# Approximate values from a learned model (not calculations)

Task: estimate the ML-r2SCAN+U and HSE06 result for trigonal BaZnMnF6 [P312, no. 149].
Answer: infrared intensity sum 1949 km/mol

Q: What does ML-r2SCAN give for LaCrO3 [Pnma]?
A: The infrared intensity sum is 5100 km/mol.